TaV6Mo2 in C2/m by ML-DFT (r2SCAN) → Poisson's ratio 0.383
Sr2BaO3 in P-3m1 by ML-DFT (r2SCAN) → Poisson's ratio 0.258
AuCu3-type LuGa3 by ML-DFT (r2SCAN) → Poisson's ratio 0.280
Sc12Mn4Ge6C3 in P-6 by ML-DFT (r2SCAN) → Poisson's ratio 0.212
Sr2Zn2Sn3 in Cmcm by ML-DFT (r2SCAN) → Poisson's ratio 0.247
Zr2AuSn6Si4 in R-3m, No. 166 by ML-DFT (r2SCAN) → Poisson's ratio 0.304
Ti4Co in I4/m by ML-DFT (r2SCAN) → Poisson's ratio 0.315
BaSrSi3 in Cmcm, No. 63 by ML-DFT (r2SCAN) → Poisson's ratio 0.234
Tb2Cu(SO4)2(ONa)4 in P21/c, No. 14 by ML-DFT (r2SCAN) → Poisson's ratio 0.287
Zr3TaB3Ir2 in R3m, No. 160 by ML-DFT (r2SCAN) → Poisson's ratio 0.272
BaBi2NiAu in P4/mmm, No. 123 by ML-DFT (r2SCAN) → Poisson's ratio 0.322
Co3GaN in P-4m2 by ML-DFT (r2SCAN) → Poisson's ratio 0.315
NaSr3SmP4 in P21, No. 4 by ML-DFT (r2SCAN) → Poisson's ratio 0.229
Mg3Rh2Al7 in C2/c by ML-DFT (r2SCAN) → Poisson's ratio 0.268
ScCuIr5W2 in C2 by ML-DFT (r2SCAN) → Poisson's ratio 0.304
TiN2S4 in C2/m by ML-DFT (r2SCAN) → Poisson's ratio 0.244
Zn4MnTe4Se in I-4, No. 82 by ML-r2SCAN+rVV10 → Poisson's ratio 0.316
La2FePtC in P4/mmm, No. 123 by ML-DFT (r2SCAN) → Poisson's ratio 0.321
KNaTa2O6 in I4/m, No. 87 by ML-DFT (r2SCAN) → Poisson's ratio 0.271
Cd2PSe in Cmmm, No. 65 by ML-DFT (r2SCAN) → Poisson's ratio 0.336
LaIr2Zn3 in P6/mmm, No. 191 by ML-DFT (r2SCAN) → Poisson's ratio 0.354
Ir4GeP in P4/mmm, No. 123 by ML-DFT (r2SCAN) → Poisson's ratio 0.367
Na2BaMg(PO4)2 in P-3m1, No. 164 by ML-DFT (r2SCAN) → Poisson's ratio 0.255
Zr4BiSbAs2 in P2/m, No. 10 by ML-r2SCAN+rVV10 → Poisson's ratio 0.269
La3RhB7 in Cmcm, No. 63 by ML-DFT (r2SCAN) → Poisson's ratio 0.225
NiZnV2O6 in Cm, No. 8 by ML-r2SCAN+U → Poisson's ratio 0.342
LaRuMg in P4/nmm, No. 129 by ML-DFT (r2SCAN) → Poisson's ratio 0.315
Sc4NS3 in Cmmm by ML-DFT (r2SCAN) → Poisson's ratio 0.223
Y5CuLi4 in P4/mmm by ML-DFT (r2SCAN) → Poisson's ratio 0.253
Mg2Al2Se5 in R-3m, No. 166 by ML-r2SCAN+rVV10 → Poisson's ratio 0.265
MoPd in I41/amd by ML-DFT (r2SCAN) → Poisson's ratio 0.314
BaCo(AsO4)2 in R-3, No. 148 by ML-r2SCAN+U → Poisson's ratio 0.222